Surrogate-model predictions

Compound & Space group & System & Method & Migration barrier [eV] \\
\hline
ZnS & F-43m & Ti migration by the interstitial mechanism, zinc-blende, charge +4 & estimated HSE06 & 1.87 \\
4H-silicon carbide & - & I hopping between interstitial positions, q=0 & surrogate HSE06 & 1.4 \\
Sc2O3 & Ia-3 & Sb migration by the interstitial mechanism, bixbyite, charge +5 & ML-estimated HSE06 & 2.41 \\
GaSb & F-43m & Ta migration by the interstitial mechanism, zinc-blende, charge 0 & estimated HSE06 & 1.42 \\
LaAlO3 & R-3c & Hf migration by the interstitial mechanism, rhombohedral, charge +2 & estimated HSE06 & 1.77 \\
diamond-cubic silicon & - & diffusion of the F$_{Si}$-V$_{Si}$ complex, q=+1 & surrogate r2SCAN & 2.46 \\
zinc-blende boron arsenide & - & H hopping between interstitial positions, q=+1 & surrogate r2SCAN & 0.59 \\
monoclinic zirconia & - & I hopping between interstitial positions, q=+1 & estimated HSE06 & 2.12 \\